Calculated results with some random noise added

diamond, complex of Al on the C sublattice and the N_C substitutional defect at nearest-neighbour separation by approximate HSE06 → pair binding energy (Al_C(-1) + N_C(-1) → Al_C–N_C(-2)) 1.14 eV